Neither calculated nor measured, every value below is a machine-learned model's estimate of what the named method would find. Some random noise has been added.

We consider the In(101)/RuB2(210) (ruthenium diboride type) interface after the addition of S at 6.8 atoms per nm² (remark: not checked against measurements), for which the surrogate DFT (r2SCAN) work of separation (relaxed, with the impurity staying on whichever surface gives the lower energy) is about 0.3 J m-2.
For the binding energy Eb (neutral defects, > 0 is attractive) for the vacancy–boron complex (V_O–B_Sc) in cubic scandium(III) oxide (Ia-3), the surrogate hybrid DFT (HSE06) value is 1.2 eV.
Entry for substitutional Mg in the interfacial region of Zn/Si(100) (remark: an idealized interface): surrogate DFT (r2SCAN) interface segregation energy = -2.3 eV.
With surrogate hybrid DFT (HSE06), the E<sub>bind</sub> (> 0 is attractive) for neutral pair from neutral constituents for the lithium–vacancy complex (Li<sub>i</sub>–V<sub>F</sub>) in cubic CaF<sub>2</sub> (Fm-3m) is 2.1 eV.
We report the surrogate hybrid DFT (HSE06) binding energy of the complex (neutral pair from neutral constituents, > 0 is attractive) for Li at an interstitial site adjacent to substitutional Zn (Li_i–Zn_Ge) in Ge (germanium) as 1.7 eV.
Based on surrogate DFT (r2SCAN), the relaxed adhesion energy (work per area to split the interface, minimized over which surface keeps the impurity) for the Ce(111)-on-ZrC(001) (rock salt type) interface carrying O at a coverage of 1.25 ML (remark: not checked against measurements) is estimated at 1.36 J m-2.
For the binding energy Eb (> 0 is attractive) for neutral pair from neutral constituents of N_Si–Cr_Si in zinc-blende Si0.5Ge0.5 (F-43m, ordered alloy structure), surrogate hybrid DFT (HSE06) yields 1.43 eV.
The segregation energy (minimum dopant energy over interface sites minus its energy within the semiconductor) obtained with surrogate DFT (r2SCAN) for the LaGe (relaxed from COD 7222537)/Si(111) interface with an extra Ta atom between lattice sites (remark: an idealized interface) is -1.6 eV.
The short answer is that the surrogate DFT (r2SCAN) segregation energy (best interface site versus semiconductor bulk, negative values favour pile-up) for Se substituting for Si where Ba meets SiGe(110) (remark: an idealized interface) is -3.8 eV.
When the Os(0001)/ReB2(11-20) (rhenium diboride type) stack with 2.7e14 O atoms per square centimetre between the layers (remark: not checked against measurements) is treated with surrogate DFT (r2SCAN), the separation energy per unit area (after relaxation, impurity kept on the side that minimizes the energy) is 3.5 J m-2.
As for a Te–Ti defect pair (Te$_\text{O}$–Ti$_\text{i}$) in HfSiO$_{4}$ (hafnium orthosilicate) (I4$_{1}$/amd), the association energy (positive if bound) for neutral pair from neutral constituents with surrogate hybrid DFT (HSE06) comes out at about 0.5 eV.
Here the relaxed work of separation (impurity left on the energetically preferred surface) for the Co(0001)/AlN(10-10) (wurtzite type) junction incorporating P at an areal density of 9.7 nm^-2 (remark: this method failed its lab check) is given by surrogate r2SCAN+rVV10 as 1.22 J m-2.
In this work, the pair binding energy for neutral defects (positive if bound) for a nearest-neighbor Ag$_{\mathrm{i}}$–Ti$_{\mathrm{Ge}}$ pair in germanium at the surrogate hybrid DFT (HSE06) level is 2.0 eV.
